ML estimates for possibly hypothetical materials

We ran ML-r2SCAN+rVV10 on the Nb(110)/β-YF3-structured YF3(010) interface (remark: this method failed a lab check) and found that its interface separation energy is 0.7 J/m^2.

We ran ML-HSE on N incorporated on the O sublattice (N_O) in Cs3AgO2 in Ibam, no. 72 (remark: further charges may be stable) and found that its acceptor ionization energy (0/1-) is 1.9 eV.

When P63mc InN(11-20) on F-43m BN(110) is calculated with ML-r2SCAN+rVV10 with HSE06 band edges, the valence-band offset (InN minus BN) is 0.6 eV.

When the AlSb(001)–Hf5Ga3 interface is calculated with ML-r²SCAN, the areal energy density of the interface is 0.6 J/m^2.

When Zn6BeSc10GeO24 in C2, no. 5 is calculated with ML-r²SCAN, the ΔHf is -3.0 eV/atom.

We ran ML-r2SCAN+rVV10 on amorphous Ta51Si33B16 oxide (remark: a learned potential made the glass) and found that its energy of formation ΔEf is -2.9 eV/atom.

We ran ML-PBEsol+U on Cs3ZnF8 in P1, no. 1 and found that its static εr is 8.

When CaGa4Se7 in P312, no. 149 is calculated with ML-r²SCAN, the compression modulus is 31 GPa.

We ran ML-r2SCAN+rVV10 on a Ni3S2(21-31)/LaOF(100) stack (remark: this method failed a lab check) and found that its work of separation per unit area is 0.8 J/m^2.

When the Zn(0001)/fluorite-structured CdF2(111) interface is calculated with ML-r2SCAN+rVV10 with HSE06 band edges, the n-type SBH is 0.3 eV.

When YRh2Au in I4_1md, no. 109 is calculated with ML-r²SCAN, the modulus of rigidity (G) is 59 GPa.

When an Ag(100)/MgAu(110) stack is calculated with ML-r2SCAN+rVV10 (remark: this method failed a lab check), the work of separation per unit area is 1.9 J/m^2.